These calculated values have been blurred a little, so none is exact

| Crystal | Space group | Case | Method | Remark | Result |
|---|---|---|---|---|---|
| 4H-SiC | - | vanadium dopant on a Si site paired with a missing C atom | approximate DFT-HSE06 | - | (0/+1) donor level below the conduction band 1.95 eV |
| wurtzite GaN | P63mc | F on N's site next to Si on Ga's site | approximate DFT-HSE06 | - | (+1/+3) transition level below the conduction band 1.48 eV |
| beta-Si3N4 | P6_3/m | (C_Si + v_Si) complex | approximate DFT-HSE06 | C_Si–v_Si(+2) can rearrange into a lower defect; the host may rearrange around C_Si–v_Si(+2); C_Si–v_Si(+1) can rearrange into a lower defect; the host may rearrange around C_Si–v_Si(+1); C_Si–v_Si can rearrange into a lower defect | (+1/+2) double donor level below the conduction band 5.56 eV |
| monoclinic ZrO2 | P21/c | Mg on Zr's site next to N on O's site | approximate DFT-HSE06 | Mg_Zr–N_O(+5) has rearranged away from the named sites; Mg_Zr–N_O(+5) may not be converged | (+3/+5) transition level below the conduction band 4.05 eV |
| sapphire (Al2O3) | - | (v_Al + v_O) complex | approximate DFT-HSE06 | - | (0/+1) donor level below the conduction band 7.05 eV |
| cubic C | Fd-3m | S_C defect | approximate DFT-HSE06 | - | (-1/0) acceptor level below the conduction band 0.27 eV |
| zircon-type ZrSiO4 | - | (La_Zr + H_i) complex | approximate DFT-HSE06 | - | (-2/0) transition level below the conduction band 1.53 eV |
| HfZrO4 | Pc | Sr on Hf's site next to Ti on Hf's site, an ordered alloy | approximate DFT-HSE06 | - | (-4/-3) transition level below the conduction band -0.22 eV |
| c-In2O3 | - | (C_O + F_O) complex | approximate DFT-HSE06 | - | (-1/+1) transition level below the conduction band -0.08 eV |
| monoclinic HfO2 | - | (C_O + Li_i) complex | approximate DFT-HSE06 | the host may rearrange around C_O–Li_i(+7); C_O–Li_i(+7) may not be converged; C_O–Li_i(+5) may not be converged | (+5/+7) transition level below the conduction band 3.95 eV |